Estimated by a model fitted to DFT

Formula & Symmetry & System & Functional & Result \\
\hline
InGaZnO4 & P2/m & I_O-Y_Ga complex, an ordered alloy & ML-estimated HSE06 & binding energy for I_O(+1) + Y_Ga(0) → I_O–Y_Ga(+1) 0.22 eV \\
diamond cubic Si & - & Se_Si-Fe_i complex & ML-predicted HSE06 & binding energy (positive if they attract) (Fermi level at the conduction band's bottom) 0.57 eV \\
monoclinic ZrO2 & - & one Li atom in an interstitial position paired with the Y_Zr substitutional defect at nearest-neighbour distance & ML-predicted HSE06 & binding energy of the complex formed via Y_Zr(0) + Li_i(+1) → Y_Zr–Li_i(+1) 0.16 eV \\
wurtzite AlN & - & interstitial Mn beside Ti on the Al site & ML-predicted HSE06 & complex binding energy with E_F at mid-gap 0.28 eV \\
h-BN & P63/mmc & Na substituting for B in the first coordination shell of the Ge-on-B substitution & ML-estimated HSE06 & binding energy of the +1 complex 1.04 eV \\
α-quartz SiO2 & - & nearest-neighbor pair of a Na interstitial and Ba replacing a Si atom & ML-HSE06 & complex binding energy for total charge 0 1.92 eV \\
theta-Al2O3 & - & one Mn atom in an interstitial position next to one Se atom in place of a host O atom & surrogate HSE06 & E_B (neutral) 0.29 eV \\
wurtzite ZnO & - & single Cl atom replacing O next to a single Ti atom replacing Zn & surrogate HSE06 & equilibrium binding energy at the valence band's top -1.26 eV \\
cubic BAs & F-43m & Cd substituting for B paired with N on the As sublattice at nearest-neighbour distance & ML-estimated HSE06 & binding energy associated with Cd_B(0) + N_As(0) → Cd_B–N_As(0) 1.37 eV \\
wurtzite GaN & P63mc & 1NN complex of Ni at an interstitial site with the Hf_Ga substitutional defect & ML-estimated HSE06 & neutral-state association energy 0.15 eV \\
tetragonal SrTiO3 & - & first-neighbour pair formed by one Fe atom in place of a host Sr atom and a single K atom replacing Sr & ML-HSE06 & pair binding energy (Fe_Sr(0) + K_Sr(-1) → Fe_Sr–K_Sr(-1)) -0.02 eV \\
4H-SiC & - & first-neighbour pair formed by the N_C substitutional defect and the S_Si substitutional defect & estimated HSE06 & energy lowering upon pairing, N_C(+1) + S_Si(0) + 2 e⁻ → N_C–S_Si(-1) 1.7 eV \\